Approximate values: calculated results with some random noise added.

The approximate r²SCAN value of the E_b for (Al_{Ti}–H_{i}) (q = +1) formed from Al_{Ti} (q = 0) + H_{i} (q = +1) (energy released on pairing) for a pair made of a substitutional Al impurity at the Ti site and H in an interstitial position in anatase O2Ti is about 0.21 eV.
Using approximate HSE06, we find that the E_b for (C_{O}–Si_{Zr}) (q = +4) formed from C_{O} (q = +4) + Si_{Zr} (q = 0) (energy released on pairing) for C on O's site next to Si on Zr's site in monoclinic ZrO2 (P21/c) (remark: the host may rearrange around C_O(+4)) is about 2.76 eV.
We consider a pair made of a substitutional As impurity at the Si site and a substitutional Cl impurity at the C site in 4H-CSi (P6_3mc), for which the approximate HSE06 E_b for (As_{Si}–Cl_{C}) (q = -1) formed from As_{Si} (q = +1) + Cl_{C} (q = -1) + e⁻ (energy released on pairing) is 1.30 eV.
The predicted E_b for (F_{O}–La_{Hf}) (q = -2) formed from F_{O} (q = -1) + La_{Hf} (q = -1) (energy released on pairing) for a pair made of a substitutional F impurity at the O site and a substitutional La impurity at the Hf site in monoclinic HfO2 (P2_1/c), using approximate PBE0, is about 0.7 eV.
For the E_b for (F_{O}–v_{Mg}) (q = -1) formed from F_{O} (q = +1) + v_{Mg} (q = -2) (energy released on pairing) of a pair made of a substitutional F impurity at the O site and a missing Mg atom in MgO (Fm-3m), approximate HSE06 yields about 1.9 eV.
Our approximate PBE0 estimate of the E_b for (Ti_{Al}–H_{i}) (q = -1) formed from Ti_{Al} (q = 0) + H_{i} (q = -1) (energy released on pairing) for a pair made of a substitutional Ti impurity at the Al site and H in an interstitial position in corundum (Al2O3) is 0.9 eV.
For reference, the approximate HSE06 E_b for Fermi level at the conduction band minimum (energy released on pairing) for a pair made of a substitutional P impurity at the S site and a substitutional Se impurity at the S site in 2H-MoS2 (remark: P_S–Se_S(-1) has its parts in two layers) is 0.2 eV.
Next is a pair made of a substitutional F impurity at the O site and a substitutional N impurity at the O site in polar orthorhombic HfO2 (Pca2_1), where approximate r²SCAN puts the E_b for (F_{O}–N_{O}) (q = +1) formed from F_{O} (q = +1) + N_{O} (q = 0) (energy released on pairing) at about -0.3 eV.
In this work, the E_b for Fermi level at the valence band maximum (energy released on pairing) for a pair made of a substitutional Au atom and Na in an interstitial position in diamond cubic Si at the approximate HSE06 level is about 0.03 eV.
In this work, the E_b for Fermi level at the conduction band minimum (energy released on pairing) for a pair made of a substitutional Mg impurity at the Si site and a Si antisite on the N site in β-N4Si3 (P6_3/m) at the approximate HSE06 level is about -0.72 eV.
For F on O's site next to Ti on Hf's site in HfZrO4 (Pc, an ordered alloy), approximate HSE06 gives the E_b for Fermi level in the middle of the gap (energy released on pairing) as -0.1 eV.
The E_b for (v_{Ge}–v_{O}) (q = +1) formed from v_{Ge} (q = -1) + v_{O} (q = +2) (energy released on pairing) that approximate PBE0 assigns to a vacancy of Ge next to a vacancy of O in rutile GeO2 (P42/mnm) (remark: the host may rearrange around v_Ge–v_O(+1); v_Ge–v_O can rearrange into a lower defect; the host may rearrange around v_Ge(-1); v_Ge can rearrange into a lower defect) is about 3.10 eV.
We report the approximate HSE06 E_b for (Ca_{Al}–H_{i}) (q = -2) formed from Ca_{Al} (q = -1) + H_{i} (q = -1) (energy released on pairing) for a pair made of a substitutional Ca impurity at the Al site and H in an interstitial position in sapphire (Al2O3) as about -0.14 eV.
Based on approximate r²SCAN, the E_b for (Sn_{Ge}–H_{i}) (q = -1) formed from Sn_{Ge} (q = 0) + H_{i} (q = -1) (energy released on pairing) for a pair made of a substitutional Sn impurity at the Ge site and H in an interstitial position in zinc-blende GeSi (ordered alloy structure) (remark: Sn_Ge(0) can rearrange into a lower defect) is estimated at 0.38 eV.
The table lists the approximate HSE06 E_b for Fermi level at the valence band maximum (energy released on pairing) for a pair made of a substitutional S impurity at the As site and H in an interstitial position in CuAu-type As2GaIn (ordered alloy structure) as -0.67 eV.
The approximate r²SCAN prediction for the E_b for (Be_{Si}–Ti_{Si}) (q = -1) formed from Be_{Si} (q = -1) + Ti_{Si} (q = 0) (energy released on pairing) of a pair made of a substitutional Be impurity at the Si site and a substitutional Ti impurity at the Si site in 4H-CSi (P6_3mc) is about 0.10 eV.
The E_b for Fermi level in the middle of the gap (energy released on pairing) that approximate HSE06 assigns to a pair made of a substitutional Li impurity at the Al site and a substitutional Li impurity at the Al site in wurtzite AlN (P6_3mc) (remark: Li_Al–Li_Al can rearrange into a lower defect) is -1.5 eV.
